| Formula | Symmetry | System | Method | Remark | Result |
|---|---|---|---|---|---|
| Sc3InN(110) contact on InGa3N4(010) [wurtzite (11-20)] | - | - | ML-r2SCAN+rVV10 with HSE06 band edges | this method failed a lab check | electron Schottky barrier 0.19 eV |
| Pb(111)/MgTiO3(0001) | - | - | ML-r2SCAN+rVV10 | this method failed a lab check | separation work 0.55 J m-2 |
| Rh2Sn5 | C2/c | - | ML-DFT (r2SCAN) | - | K_0 94 GPa |
| a-SiHfOxNy (Si:Hf = 90:10, O:N = 65:35) | - | - | ML-r2SCAN with HSE06's shift | a learned potential made the glass; this method failed a lab check | predicted Tauc bandgap E_g 4.57 eV |
| junction between AlP0.125Sb0.875 and In0.625Ga0.375As, strained to InAs (110) | - | - | ML-HSE06 + SOC | this method failed a lab check | E_v(AlP0.125Sb0.875) - E_v(In0.625Ga0.375As) 0.05 eV |
| Zn(0001)–monolayer MoTe2 interface | - | - | ML-r2SCAN+rVV10 with HSE06 band edges | this method failed a lab check | electron Schottky barrier 0.49 eV |
| a-In0.19Ga0.13Te0.68 | - | - | ML-r2SCAN+rVV10 | a learned potential made the glass | material density 5.60 g cm⁻³ |
| junction between Al0.375Ga0.625As0.6875P0.3125 and In0.4375Al0.375Ga0.1875P, strained to In0.375Ga0.625As (001) | - | - | ML-HSE06 + SOC | this method failed a lab check | E_v(Al0.375Ga0.625As0.6875P0.3125) - E_v(In0.4375Al0.375Ga0.1875P) 0.37 eV |
| PtSi3P2 | P1 | P-site S (S_P) | ML-hybrid DFT (HSE06) | further charges may be stable | transition level ε(+/0) measured from the VBM 0.97 eV |
| CdZn2(PO4)2(100) surface | P-1 | from the bulk band edges | ML-hybrid DFT (HSE06) | - | E_vac − E_VBM 8.72 eV |
| β-In0.25Ga1.75O3/β-Al0.75In0.5Ga0.75O3 on β-Al0.25Ga1.75O3(010) | - | - | an ML model of a dielectric-dependent hybrid + SOC | this method failed a lab check | E_c(β-Al0.75In0.5Ga0.75O3) - E_c(β-In0.25Ga1.75O3) 0.18 eV |
| a-Ga0.39Si0.17S0.44 | - | - | ML-hybrid DFT (HSE06) | a learned potential made the glass | predicted band gap (tail states excluded) 2.49 eV |
| Cu2HgSiSe2S2 | Fmm2 | Si-site P (P_Si), Δμ at the growth limit of lowest defect ΔH_f | ML-r2SCAN with HSE06 band edges | further charges may be stable | formation energy with the Fermi level at midgap 1.08 eV |
| amorphous Ge40As5Se27Te28 | - | - | ML-r2SCAN with HSE06's shift | a learned potential made the glass; this method failed a lab check | predicted Tauc bandgap E_g 0.68 eV |
| CsAg6Cl12 | R-3 | (3-1-21) surface | ML-DFT (r2SCAN) | - | E_vac − E_F 6.29 eV |
| a-Zr0.3As0.06Te0.64 | - | - | ML-DFT (r2SCAN) | a learned potential made the glass | ε_s 22.6 |
| junction between NaTaO3 and KTaO3, strained to Ba0.5Ca0.5Zr0.5Hf0.5O3 (001) | - | - | an ML model of a dielectric-dependent hybrid + SOC | this method failed a lab check | E_v(NaTaO3) - E_v(KTaO3) 0.02 eV |
| In2Ta3Cl9 | C2/m | Cl-site S (S_Cl), Δμ at the growth limit of lowest defect ΔH_f | ML-r2SCAN+rVV10 with HSE06 band edges | further charges may be stable | formation energy with the Fermi level at midgap -0.13 eV |
| amorphous Ta60Mo34Si6 oxide | - | - | ML-r2SCAN+rVV10 | a learned potential made the glass | material density 6.13 g cm⁻³ |
| a-Si0.85La0.15O1.925 | - | - | ML-r2SCAN+rVV10 | a learned potential made the glass | Young's modulus 64 GPa |
| LaMg2(100)/TiO2(100) (P42/mnm) interface | - | - | ML-r2SCAN+rVV10 | this method failed a lab check | ideal work of separation (W_sep) 1.96 J m-2 |
| Gd4Cr2Br6N3 | P312 | - | ML-r2SCAN+U+rVV10 | - | predicted energy gap 0.00 eV |
| Bi3SbTe6 | P21/m | Ni interstitial (Ni_i) | an ML model of the study of a defect (r2SCAN+rVV10, against HSE06's band edges) | further charges may be stable | E_form (mid-gap Fermi level, growth conditions favoring the defect) 0.96 eV |
| Ti3Y(110) surface | Fm-3m | - | ML-DFT (r2SCAN) | - | specific surface energy 1.34 J m-2 |
| Ge2CO6(100) surface | C2/c | from the bulk band edges | ML-DFT (r2SCAN) | - | E_vac − E_VBM 8.31 eV |
| junction between NaTa0.25Sb0.75O3 and NaTa0.5Sb0.5O3, strained to LaAl0.5Sc0.5O3 (001) | - | - | an ML model of a dielectric-dependent hybrid + SOC | this method failed a lab check | E_v(NaTa0.25Sb0.75O3) - E_v(NaTa0.5Sb0.5O3) -0.02 eV |
| Li2CaNb12V3O36 | C2 | - | ML-r2SCAN+U | - | E_f -2.93 eV/atom |
| Tl(0001)/VN(110) | - | - | ML-r2SCAN+rVV10 | this method failed a lab check | separation work 1.46 J m-2 |
| KMo14Sb4 | P4/mmm | - | ML-DFT (r2SCAN) | - | E_f -0.04 eV/atom |
| La0.5Y0.5ScO3/CaZr0.75Ti0.25O3 on PbTi0.5Ge0.5O3(001) | - | - | an ML model of a dielectric-dependent hybrid + SOC | this method failed a lab check | E_c(CaZr0.75Ti0.25O3) - E_c(La0.5Y0.5ScO3) -1.75 eV |
| palladium | P63/mmc | dilute Cr dopant | ML-DFT (r2SCAN) | - | enthalpy of dissolution of the solute from its elemental form -0.61 eV |
| Sc6NiCo | I4/mmm | - | ML-DFT (r2SCAN) | - | E_f -0.15 eV/atom |